Learned estimates of DFT results for known or invented materials:

BeTe₂Zn (100) surface [Pna2₁], from the bulk band edges by ML-r2SCAN => electron affinity 2.81 eV
Na4CdP2 [Cc], (010) surface, from the bulk band edges by ML-HSE06 => electron affinity 1.82 eV
Cu₂Pd₃S₃Se₂ (100) surface [Pcca], from the bulk band edges by ML-r2SCAN+rVV10 => electron affinity 5.22 eV
Ga₂Mg₂S₂Se₃ (101̄2) surface [P3̄m1], from the bulk band edges by ML-HSE06 => electron affinity 3.85 eV
La₃MoO₁₄Sn₃Ti (001) surface [P1̄], from the bulk band edges by ML-HSE06 => electron affinity 2.40 eV
BiEuO₆Ra₂ (0001) surface [R3̄], from the bulk band edges by ML-r2SCAN => electron affinity 3.06 eV
dithallium tritelluride (100) surface [C2/c], from the bulk band edges by ML-r2SCAN+rVV10 => electron affinity 3.96 eV
Ba2CaY6O12 [R-3c], (10-14) surface, from the bulk band edges by ML-HSE06 => electron affinity 0.22 eV
O₄PbTi (010) surface [Cmcm], from the bulk band edges by ML-HSE06 => electron affinity 6.31 eV
MgTeO4 [Cmcm], (021) surface, from the bulk band edges by ML-HSE06 => electron affinity 5.63 eV
AgCd₂GaS₄ (101) surface [I4̄2m], from the bulk band edges by ML-r2SCAN => electron affinity 4.59 eV
Ba3(BO3)2 [R-3c], (01-12) surface, from the bulk band edges by ML-HSE06 => electron affinity -0.64 eV
Al₂₄CuLa₂O₃₈ (201̄) surface [Cm], from the bulk band edges by ML-r2SCAN => electron affinity 3.42 eV
InMnO₄ (010) surface [P2/c], from the bulk band edges by ML-HSE06 => electron affinity 6.19 eV
AlO₃Rh (0001) surface [R3̄], from the bulk band edges by ML-HSE06 => electron affinity 2.78 eV
F₆GeOs (101̄4) surface [R3̄], from the bulk band edges by ML-HSE06 => electron affinity 4.22 eV